Estimates, from a fitted model

# ML-estimated volume per atom [Å³]
Cd0.25Zn0.75C6Hg3S6Cl2N6 is 21.1
Be3Sr2H10 is 10.22
Na4SrSi3O9 is 13.36
Er4Ge3S12 is 22.6
VCr2O4 is 10.38
CuSn2P3O12 is 12.43
MgZr3 is 22.7
Er2Br is 27.5
CuYbGe2 is 18.19
Cr3K6Cl10 is 27.4
Mg2CuHg2Se3S6 is 22.9
Bi2YbFO4 is 14.68
Y2V3Cl11 is 24.6
Na3C2BrO is 17.88
AgH8C3N7 is 10.00
Fe7Ga21Y6 (P4/mbm) is 16.82
NiCeS2O is 16.75
Ba3Ni2P8Pd3O31 is 13.00
CuTa2O6 (P42/mnm) is 11.35
NdSi0.97P0.03Pd is 20.4
Ba3Pr2P4S16 is 25.1
TcLa6Se3Cl16 is 26.0
Cr7Te8 is 22.5
Tl6Hg3As4S12 is 25.4
LiReH3Ru2I3O4 is 18.10
Rb2BaP2O7 is 16.77
Hf3As2 is 19.20
NaPt (P-43n) is 18.20
Zn13Si3SeS18 is 20.0
Hf0.47Zr0.53SiO4 is 10.93
Co3P4H12S16N2 is 16.06
RuRb2O18I6 is 16.14